formula & space group & case & functional & surface energy [J m⁻²] \\
\hline
orthorhombic GeLiO4Sc(101) & #62 & - & ML-DFT-r2SCAN & 1.10 \\
tetragonal magnesium selenide (MgSe2) & #96 & (100) slab & ML-DFT-r2SCAN & 0.40 \\
YbSrCr4O4 & I-4m2 & (103) surface & ML-DFT-r2SCAN & 1.07 \\
SrRuZnGa2 & P4/mmm & (103) surface & ML-DFT-r2SCAN & 1.14 \\
NdU3ZnGaGe9 & P3m1 & (11-20) surface & ML-DFT-r2SCAN & 1.07 \\
rhombohedral intermetallic Al8Fe3Co9Ag4(01-12) & #166 & - & ML-DFT-r2SCAN & 1.83 \\
orthorhombic intermetallic Cu6Zn2Al(221) & #65 & - & ML-DFT-r2SCAN & 1.38 \\
VTe2 & P-3m1 & (0001) surface & ML-r²SCAN+rVV10 & 0.22 \\